All values below are estimates from a machine-learned model of what the named method would give, not calculations or measurements. Some random noise has been added.

The table lists the ML-HSE06 pair binding energy (energy of the isolated neutral defects minus that of the neutral pair) for Te occupying one N site directly beside Au on the Ga sublattice in wurtzite GaN as 3.73 eV.
Density functional theory with ML-HSE06 puts the pair stabilization energy (energy saved by combining two neutral defects into a neutral complex) for a single Bi atom replacing O directly beside interstitial H in SnO2 (P42/mnm) at 0.3 eV.
The defect binding energy (pair and separate parts all uncharged, positive means bound) for a vacant Zr site and Ca occupying one Zr site side by side in Hf0.5Zr0.5O2 in hafnia's polar orthorhombic form, with Hf and Zr in alternate (001) planes, according to ML-HSE06, is 0.3 eV.
The ML-HSE06 number for the pair binding energy of the 1NN complex of Ca substituting for La with the Bi-on-La substitution in La2O3 (P-3m1) (remark: all defects neutral) is 4.3 eV.
Applied to CaF2 containing Ga at a site normally held by Ca and the Si-on-Ca substitution as nearest neighbours, ML-HSE06 gives the pair dissociation energy (energy needed to split the neutral pair into isolated neutral defects) as -0.3 eV.
With ML-HSE06, the neutral complex binding energy for the nearest-neighbour configuration of S at an interstitial site and the B-on-Ga substitution in GaSb is 1.1 eV.
System: interstitial vanadium with one Zr atom in an interstitial position as its nearest neighbour in cuprite Cu2O; functional: ML-HSE06; binding energy (energy released when two neutral defects form a neutral pair): 1.02 eV.
Property: binding energy (cost of moving the two defects far apart, all species neutral); system: litharge-type SnO containing the Ag_i defect and an interstitial Nb atom as nearest neighbours; ML-HSE06 value: about 0.41 eV.
Estimated binding energy (separated minus paired, all defects neutral) for P at a site normally held by F and a single Se atom replacing F on neighbouring sites in CaF2 (Fm-3m) (ML-HSE06): 2.83 eV.
